# Learned estimates of DFT results for known or invented materials (not calculations)

Crystal & Space group & System & Functional & Remark & Formation energy ΔE$_f$ with the Fermi level at the center of the bandgap [eV] \\
\hline
WMgO$_4$ & P2/c & aluminum on the magnesium site, in the growth that favours it most & ML-r²SCAN with HSE06 band edges & further charges may be stable & -0.72 \\